Rough figures, taken from calculations and perturbed at random.

Using approximate r2SCAN (VASP, relaxed), we find that the shift of the electron barrier for As for Ge in the film (site 7, with 8 Ti and 1 Si as neighbours) at a contact of amorphous Ti0.62(Si,Ge)0.38 on Si0.5Ge0.5, sample 1 is about -0.06 eV.
Within approximate HSE06 with spin–orbit coupling, the shift of the electron barrier for the boron impurity occupying silicon site 1 in plane 5, surrounded by 4 Si, at an amorphous Ti0.50Si0.50 contact on silicon (sample 23) comes to about 1.01 eV.
For reference, the approximate HSE06 (Ansatz, unrelaxed) shift of the electron barrier for a substitutional gallium impurity at the a-Ti0.50(Si,Ge)0.50-on-Si0.5Ge0.5 contact (sample 13, atomic plane 3, Si site 1, first shell of 1 Ge and 3 Si) is 0.5 eV.
Property: shift of the electron barrier; system: Sn for Si in plane 1 (site 1, with 1 Zr and 4 Si as neighbours) at a contact of amorphous Zr0.50Si0.50 on Si, sample 1; approximate r2SCAN (VASP, relaxed, spin orbit: False) value: about -0.02 eV.
[approximate r2SCAN (VASP, relaxed, k points: 4)] The shift of the electron barrier for the In impurity occupying Si site 1 in layer 3 of an amorphous Ti0.50(Si,Ge)0.50 contact to Si0.5Ge0.5 (2 Ge and 2 Si neighbors, wide sample 1) is 0.15 eV.
Here the shift of the electron barrier for S for Ge in plane 4 (site 6, with 1 Ge and 3 Si as neighbours) at a contact of amorphous Ti0.50(Si,Ge)0.50 on Si0.5Ge0.5, wide sample 3 is given by approximate HSE06 with spin–orbit coupling as about -0.7 eV.
